Ni12Zn9Pb2Ge (Pmmm), (001) surface
functional: ML-r²SCAN
r2SCAN-calculated oxygen adsorption energy ΔE_O: 1.3 eV

(0001) rhombohedral V<sub>3</sub>Fe<sub>3</sub>Sn<sub>4</sub> surface (R3m)
functional: ML-RPBE
RPBE adsorption energy of N: -0.1 eV

(0 0 1) monoclinic Ba<sub>2</sub>ErBiO<sub>6</sub> surface (P2<sub>1</sub>/c)
functional: ML-RPBE
RPBE adsorption energy of O: 2.2 eV

(1 3 0) orthorhombic TiNbRe surface (Cmcm)
functional: ML-r²SCAN
r2SCAN-calculated fluorine adsorption energy ΔE_F: -2.6 eV

Ni5Mn3 (Cmmm), (010) surface
functional: an ML model of the study of adsorption in HSE06+D4 (starting from r2SCAN's structures)
CH<sub>3</sub> adsorption energy (HSE06+D4): 0.3 eV

(0 0 1) monoclinic Cu<sub>5</sub>RuO<sub>4</sub> surface (C2/c)
functional: ML-r²SCAN
r2SCAN-calculated hydrogen adsorption energy ΔE_H: -0.2 eV

(10-10) trigonal LiHgSn<sub>2</sub>P<sub>2</sub> surface (P-3m1)
functional: ML-RPBE
RPBE adsorption energy of O: 0.3 eV

Fe3Rh5 (Cmmm), (221) surface
functional: ML-RPBE
RPBE adsorption energy of N: -0.3 eV

(2 1 -1) monoclinic La<sub>6</sub>P<sub>2</sub>As<sub>3</sub>Te surface (C2/m)
functional: an ML model of the study of adsorption in HSE06 (starting from r2SCAN's structures)
oxygen adsorption energy calculated with the HSE06 hybrid functional: -0.7 eV

(0 1 0) orthorhombic Ga<sub>6</sub>Pd<sub>5</sub> surface (Immm)
functional: an ML model of the study of adsorption in HSE06+D4 (starting from r2SCAN's structures)
HCOO adsorption energy (HSE06+D4): -1.4 eV

(0001) rhombohedral CaTa<sub>2</sub>Cu<sub>9</sub> surface (R-3m)
functional: ML-r²SCAN
r2SCAN-calculated sulfur adsorption energy ΔE_S: -2.6 eV

(1 0 0) orthorhombic KBaRh<sub>4</sub>As<sub>4</sub> surface (Cmmm)
functional: ML-RPBE
CH<sub>3</sub> adsorption energy (RPBE): 0.8 eV

(0 0 1) tetragonal TmHf<sub>3</sub>Ga<sub>2</sub>Ge<sub>6</sub>F<sub>2</sub> surface (I4/mmm)
functional: an ML model of the study of adsorption in HSE06 (starting from r2SCAN's structures)
E<sub>ads</sub> of CO (HSE06): -0.5 eV

(1 2 1) orthorhombic Y<sub>3</sub>Cu<sub>4</sub>Ga<sub>4</sub> surface (Immm)
functional: ML-RPBE
CH<sub>3</sub> adsorption energy (RPBE): 0.5 eV

(1 0 0) monoclinic SrIrO<sub>3</sub> surface (C2/c)
functional: ML-r²SCAN
OOH adsorption energy (r2SCAN): 2.9 eV

(0 1 0) orthorhombic Nd<sub>4</sub>TiBiON surface (Pmn2<sub>1</sub>)
functional: ML-RPBE
RPBE adsorption energy of H: -0.8 eV